Surrogate-model predictions

Compound & Symmetry & Case & Theory & Remark & Result \\
\hline
monoclinic Ga2O3 & - & Li–Re complex (Li_i–Re_Ga) & estimated HSE06 & - & pairing energy for neutral defects (positive if bound) 0.1 eV \\
HfO2 & Pca21 & Mo on Hf's site next to interstitial Mn & surrogate HSE06 & shallow levels aren't counted & double acceptor level (−/2−) above Ev 4.73 eV \\
θ-Al2O3 & C2/m, monoclinic & Fe–Li complex (Fe_i–Li_Al) & surrogate HSE06 & - & pairing energy for Li_Al[−] + Fe_i[2+] -> (Li_Al–Fe_i)[+] (positive if bound) 3.06 eV \\
B3 AlAs & - & vacancy–B complex (V_As–B_Al) & estimated HSE06 & shallow levels aren't counted & donor level (+/0) below Ec 0.68 eV \\